Surrogate-model predictions

When a single In atom replacing Hf in the first coordination shell of Ti on the Hf sublattice in polar orthorhombic HfO2 (space group Pca21) is calculated with ML-predicted HSE06 (remark: shallow levels aren't counted), the -2/-3 thermodynamic level below the CBM is 0.73 eV.